# Neural-network predictions for known or invented materials

ML-r²SCAN gives YbRu2Pt2Au (P4/mmm) a plasma frequency of 4.1 eV.
ML-r²SCAN predicts that cubic Fe5Co24 (No. 217) has a plasma frequency of 5.2 eV.
ML-r²SCAN gives La2Mg2In3 (Cmcm) a plasma frequency of 2.3 eV.
ML-r²SCAN predicts that orthorhombic ErNiGa2 (No. 63) has a plasma frequency of 4.2 eV.